Estimates, from a fitted model

# ML-estimated average atomic volume [Å³]
CoTbB$_{5}$O$_{10}$ = 8.95
Ba$_{3}$Dy$_{2}$P$_{4}$Se$_{16}$ = 28.1
Zr$_{3}$Sn$_{0.2}$Si$_{0.8}$ = 20.7
NaH$_{4}$BrO$_{2}$ = 13.11
PdCeSe$_{2}$Te$_{2}$ = 25.8
Cu5H8C2I4Cl2O4 = 17.07
Sn$_{2}$LaBaS$_{6}$ = 24.2
Cu$_{9}$Nb$_{2}$Ge$_{8}$ = 14.32